Rough figures, taken from calculations and perturbed at random

Formula  Symmetry  Case  Functional  Transition level above valence band (-2/-3) [eV]
monoclinic HfO2  P21/c  Sr_Hf substitutional defect as a nearest neighbour of one C atom in place of a host O atom  approximate HSE06  3.76